Predictions of a model fitted to DFT for known or invented materials (not calculations):

Task: estimate the ML-r²SCAN result for the (100) surface of Cr2CdPoSe7 (space group C2/m).
Answer: workfunction 5.6 eV

Q: What does ML-r²SCAN give for the (0001) face of BaRh (space group P-3m1)?
A: The workfunction is 2.6 eV.

Task: estimate the ML-r²SCAN result for the (10-10) face of Ag3Sn6As (space group P-3m1).
Answer: workfunction 4.3 eV

Task: estimate the ML-r²SCAN result for the (112) face of Mg2RhIn (space group P4/mmm).
Answer: workfunction 3.8 eV

Q: What does ML-r²SCAN give for the (013) face of ScTi2Ru (space group Immm)?
A: The workfunction is 3.4 eV.

Q: What does ML-r²SCAN give for the (10-10) face of Fe2Ni10Ir3Pd9 (space group P63/mmc)?
A: The workfunction is 4.9 eV.

Q: What does ML-r²SCAN give for the (30-31) face of PrNi5 (space group P6/mmm)?
A: The workfunction is 3.8 eV.

Task: estimate the ML-r2SCAN+rVV10 result for the (221) face of ordered AuIn0.5Ga0.5 (space group Fm-3m).
Answer: workfunction 4.5 eV

Task: estimate the ML-r²SCAN result for the (211) surface of Ca4YO5 (space group I4/mmm).
Answer: workfunction 3.0 eV

Task: estimate the ML-r²SCAN result for the (11-1) surface of Ag6ZnSn (space group C2/m).
Answer: workfunction 4.3 eV

Task: estimate the ML-r²SCAN result for the (21-30) face of Zr2In (space group P63/mmc).
Answer: workfunction 3.9 eV

Q: What does ML-r²SCAN give for the (001) face of Sb2Pt (space group I4/mcm)?
A: The workfunction is 4.6 eV.

Task: estimate the ML-PBEsol result for the (001) face of Ge3MoC3 (space group Cmcm).
Answer: workfunction 4.7 eV

Task: estimate the ML-PBEsol result for the (001) surface of MgTiZn (space group P4/nmm).
Answer: workfunction 3.5 eV

Q: What does ML-r²SCAN give for the (01-2) face of ReNbZn (space group P1)?
A: The workfunction is 4.5 eV.

Q: What does ML-r²SCAN give for the (010) face of Sr8PtAu2N (space group P2/m)?
A: The workfunction is 2.6 eV.